Formula & Symmetry & Functional & Result \\
\hline
SrSnI$_{4}$ & C2/m & ML-r2SCAN+rVV10 shifted to the HSE06 gap & refractive index at 589 nm 2.38 \\
NaMn$_{2}$(VO$_{4}$)$_{3}$ & R$\bar{3}$c & ML-r2SCAN+U & energy change from FM to the most stable non-FM ordering -4 meV per magnetic atom \\
Sc5Ta2B12 & R-3m & ML-r2SCAN & imaginary part of the dielectric constant due to interband transitions at 0.75 eV 25.3 \\
NaAlO2 & R-3m & ML-r2SCAN shifted to the HSE06 gap & threshold energy for direct absorption of 1 per micrometer 7.07 eV \\